Surrogate-model predictions

compound & symmetry & system & functional & remark & result \\
\hline
HfO2 & Pca21 & C on O's site next to Lu on Hf's site & surrogate HSE06 & shallow levels aren't counted & E(3+/5+) - E$_{VBM}$ 2.65 eV \\
4H-SiC & P6$_3$mc & B$_{Si}$–Sr$_{Si}$ complex & ML-estimated HSE06 & shallow levels aren't counted & E(-/0) - E$_{VBM}$ 0.99 eV \\